Estimated by a model fitted to DFT

With surrogate r2SCAN+rVV10, we obtain for I4/mmm Ca<sub>4</sub>Bi<sub>2</sub>O(001)/Ibam Ba<sub>2</sub>ZnAs<sub>2</sub>(010) a work of separation of 0.9 J/m². With surrogate r2SCAN+rVV10, we obtain for Imm2 Cu<sub>2</sub>SnTe<sub>3</sub>(010)/P4/mmm CuAu(101) a work of separation of 1.2 J/m². With surrogate r2SCAN+rVV10, we obtain for P6<sub>3</sub>/mmc NiAs(10-10)/Pnma Sr<sub>3</sub>GeO(100) (remark: this method failed a lab check: work of separation) a work of separation of 1.6 J/m². Calculations on Cmc2<sub>1</sub> Bi<sub>2</sub>GeO<sub>5</sub>(100)/Pnma Sb<sub>2</sub>S<sub>3</sub>(100) with surrogate r2SCAN+rVV10 yield a work of separation of 0.3 J/m². Calculations on Fm-3m ThO<sub>2</sub>(110)/Fdd2 Sr<sub>3</sub>As<sub>4</sub>(010) with surrogate r2SCAN+rVV10 yield a work of separation of 0.9 J/m². With surrogate r2SCAN+rVV10, we obtain for I4/mmm MoSi<sub>2</sub>(001)/P4/mmm SrNb<sub>4</sub>O<sub>6</sub>(001) a work of separation of 1.3 J/m². With surrogate r2SCAN+rVV10, we obtain for Pm-3m SrTl(110)/P6<sub>3</sub>/mcm Mn<sub>5</sub>Ge<sub>3</sub>(10-10) a work of separation of 1.7 J/m². With surrogate r2SCAN+rVV10, we obtain for Fm-3m Ar(110) on P63/mmc TlInS2(10-12) a work of separation of 0.2 J/m².